Values estimated by a neural network (not simulated directly):

[ML-r2SCAN+rVV10] single-layer arsenene/Ru (0001) interface: unrelaxed W_sep = 2.04 J m⁻²